Machine-learning estimates, not calculations

Formula & Symmetry & Case & Theory & Remark & Result \\
\hline
GaN & - & Co_i-B_Ga complex & estimated DFT-HSE06 & shallow levels aren't counted & transition level above valence band (+3/+2) 0.55 eV \\
β-Si3N4 & - & Br_N-As_Si complex & estimated DFT-HSE06 & - & binding energy (positive if they attract) (Fermi level at mid-gap) 1.42 eV \\
SiC & F-43m & V_Si-mediated W_Si diffusion, 3C, +2 charge state & estimated DFT-HSE06 & - & migration barrier 5.91 eV \\
cubic ZnS & - & Ti_Zn-Ag_Zn complex & ML-DFT-HSE06 & - & binding energy (positive if they attract) (Ag_Zn(-1) + Ti_Zn(+1) → Ag_Zn–Ti_Zn(0)) 0.54 eV \\
ZrO2 & P42/nmc & W interstitial migration, tetragonal, +2 charge state & ML-DFT-r2SCAN & - & migration barrier 2.23 eV \\
α-Al2O3 & - & Cu_i-Ti_Al complex & ML-DFT-HSE06 & shallow levels aren't counted & transition level below conduction band (0/-2) 0.51 eV \\
Ge & - & complex formed by a vanadium interstitial defect and a Cu interstitial defect & ML-estimated DFT-HSE06 & - & binding energy (positive if they attract) (Cu_i(+1) + vanadium_i(+1) → Cu_i–vanadium_i(+2)) 0.12 eV \\
AlN & - & Ti_Al-Cd_Al complex & ML-DFT-HSE06 & shallow levels aren't counted & transition level above valence band (0/-1) 4.11 eV \\
HfO2 & Pca21 & Fe interstitial migration, polar orthorhombic, +3 charge state & ML-estimated DFT-r2SCAN & - & migration barrier 2.86 eV \\
Si2N2O & Cmc21 & Mn interstitial migration, orthorhombic, +3 charge state & estimated DFT-r2SCAN & - & migration barrier 0.62 eV \\
α-quartz SiO2 & P3221 & C on Si's site next to interstitial N & surrogate DFT-HSE06 & - & binding energy (positive if they attract) (C_Si(0) + N_i(-1) → C_Si–N_i(-1)) 1.22 eV \\
diamond (C) & - & H_i-B_C complex & estimated DFT-HSE06 & - & binding energy (positive if they attract) (B_C(-1) + H_i(0) → B_C–H_i(-1)) -0.21 eV \\